Estimates from a network trained on simulations for materials that may not exist:

Q: What does ML-r²SCAN with hybrid band edges give for amorphous La0.8Ta0.2O1.7 on InGaAs2 (remark: a learned potential made the glass; this method failed a lab check)?
A: The conduction band discontinuity (La0.8Ta0.2O1.7 relative to InGaAs2) is 2.87 eV.

Task: estimate the ML-r²SCAN result for a Zr contact to Ge(111).
Answer: interfacial energy per unit area (γ_int) -2.09 J m⁻²

Q: What does ML-HSE06 give for orthorhombic Cl4 Cs2 O2 W1 (space group Imm2)?
A: The predicted band gap Eg is 4.14 eV.

Q: What does ML-r²SCAN+U give for BiMnNbO5 (space group P-1)?
A: The predicted band gap Eg is 2.82 eV.

Task: estimate the ML-HSE06+SOC result for an InAs/InP0.875As0.125 heterostructure on GaAs0.75P0.25(001) (remark: this method failed a lab check).
Answer: Ev(InAs) - Ev(InAs0.125P0.875) 0.55 eV

Q: What does ML-r²SCAN+rVV10 give for MoSi-terminated Mo3Si(001) (A15 structure) covered by Cu3Au(111) (remark: this method failed a lab check)?
A: The work of separation (WoS) is 3.25 J m⁻².

Q: What does ML-r²SCAN+rVV10 give for P42/mnm ZnF2(100) on P63/mmc LiNbO2(0001) (remark: this method failed a lab check)?
A: The work of interfacial separation is 0.83 J m⁻².

Q: What does ML-r²SCAN with HSE06 band edges give for a La2Sb contact to GaAs(001) (remark: this method failed a lab check)?
A: The n-SBH is 0.24 eV.

Task: estimate the ML-r²SCAN+rVV10 result for amorphous Hf–Lu–Si–O (19.4 at.% Hf, 12 at.% Lu, 3.9 at.% Si and 64.7 at.% O) (remark: a learned potential made the glass).
Answer: density ρ 8.66 g/cc

Task: estimate the ML-HSE06 result for rhombohedral Ge3 P16 Si9 (space group R-3).
Answer: predicted band gap Eg 1.13 eV

Task: estimate the ML-r²SCAN+U result for orthorhombic Cr1 O5 Y1 Zr1 (space group Pbam) (at 300 kelvin).
Answer: isotope-pure lattice thermal conductivity (LTC) 3.4 W/m·K

Q: What does ML-r²SCAN give for a solid solution of fluorine in silver at a temperature of 650 K?
A: The ΔG_seg at grain boundaries is -0.61 eV.

Task: estimate the ML-r²SCAN+rVV10 on a learned potential's paths result for Se vacancy migration in monoclinic Bi1 Sb1 Se3 (space group P2/m) (ion charge: -2, path: the easiest).
Answer: E_mig 0.97 eV

Q: What does ML-r²SCAN give for amorphous FeCoB (atomic ratio Fe:Co:B = 83:3:14) (remark: a learned potential made the glass; the modulus is about 15% above a fully relaxed glass's)?
A: The Young's modulus E is 162 GPa.

Task: estimate the ML-r²SCAN result for the orthorhombic B1 In1 O5 Zn2(201) surface (space group Pbam).
Answer: surface energy σ 0.99 J m⁻²

Task: estimate the ML-r²SCAN with hybrid band edges result for amorphous Si0.7Ho0.3O1.84N0.2 on GaN (remark: a learned potential made the glass; this method failed a lab check; 4f levels left out).
Answer: conduction band discontinuity (Si0.7Ho0.3O1.84N0.2 relative to GaN) 3.15 eV

Task: estimate the ML model of a dielectric-dependent hybrid+SOC result for LaAl0.5In0.5O3/CaHf0.5Sn0.5O3 on K0.5Na0.5Ta0.75Nb0.25O3(001) (remark: this method failed a lab check).
Answer: Ev(LaAl0.5In0.5O3) - Ev(CaHf0.5Sn0.5O3) 0.61 eV

Task: estimate the ML-r²SCAN result for tetragonal C2 O6 Zr1 (space group P42/mnm) (temperature: 300).
Answer: isotopically pure average lattice thermal conductivity at room temperature (r2SCAN, BTE) 1.62 W/m·K

Q: What does ML-HSE06 give for the monoclinic F5 Li1 Tc1(110) surface (space group C2/c) (from the bulk band edges)?
A: The ionization potential is 9.28 eV.

Task: estimate the ML-r²SCAN+rVV10 result for amorphous P73Si19Mo8 oxide (remark: a learned potential made the glass).
Answer: Young's modulus E 57 GPa

Q: What does ML-r²SCAN with hybrid band edges give for a GaAs channel with a Ti0.9Zn0.1O1.9 dielectric (remark: a learned potential made the glass; this method failed a lab check)?
A: The conduction band discontinuity (Ti0.9Zn0.1O1.9 relative to GaAs) is 0.65 eV.

Q: What does ML-r²SCAN+rVV10 give for Xe(111) deposited on BeO2H2(001), lattice match 2 (remark: this method failed a lab check)?
A: The work of interfacial separation is 0.12 J m⁻².

Q: What does ML-r²SCAN+rVV10 give for the rhombohedral Ag1 Lu1 Te2(0001) surface (space group R-3m) (from the bulk band edges)?
A: The ionization potential is 4.25 eV.

Task: estimate the ML-HSE06 result for CrTe16S7O56 (space group Pm).
Answer: predicted band gap Eg 2.91 eV